* BiHfAsO6 in P-31c: ML-r2SCAN shifted to the HSE06 gap Abbe number 23.7
* Na3Y2(BO3)3 in Amm2: ML-r2SCAN shifted to the HSE06 gap Abbe number 58.8
* Pb2MnHfO6 in R3: ML-r2SCAN+U shifted to the HSE06 gap Abbe number 13.2
* Ni14H7N4O12K in P-1: ML-r2SCAN+rVV10 shifted to the HSE06 gap Abbe number 14.4
* Tl2Sb3Ru2Se24Cl21 in C2/c: ML-r2SCAN+rVV10 shifted to the HSE06 gap Abbe number 7.4
* Na3La2BO6 in C2/m: ML-r2SCAN shifted to the HSE06 gap Abbe number 40.9
* ordered Ba0.5Sr0.5S in P43212: ML-r2SCAN+rVV10 shifted to the HSE06 gap Abbe number 15.8
* BaCuBrO6 in P312: ML-r2SCAN shifted to the HSE06 gap Abbe number 6.4
* tribarium tungstate in P21/c: ML-r2SCAN shifted to the HSE06 gap Abbe number 27.3
* Na2SnS3 in Cc: ML-r2SCAN shifted to the HSE06 gap Abbe number 12.9
* CsHf(HCl2)Cl4 in C2: ML-r2SCAN shifted to the HSE06 gap Abbe number 33.5
* Cs2GeOSeS in P1: ML-r2SCAN+rVV10 shifted to the HSE06 gap Abbe number 21.5
* TlLaO2 in R-3m: ML-r2SCAN shifted to the HSE06 gap Abbe number 13.8
* K4ScAl3CuCl6F12 in Pc: ML-r2SCAN shifted to the HSE06 gap Abbe number 58.5
* Cs6MgSn4I12Br6 in C2/m: ML-r2SCAN+rVV10 shifted to the HSE06 gap Abbe number 6.6
* BaPb2Cl6 in P42/mnm: ML-r2SCAN shifted to the HSE06 gap + spin-orbit coupling Abbe number 16.0